Machine-learning estimates, not calculations

Nb3B2(100) on a Ca3SiO(001) substrate was studied in surrogate r2SCAN+rVV10 (remark: this method failed a lab check: work of separation), where its work of separation equals 1.52 J m⁻².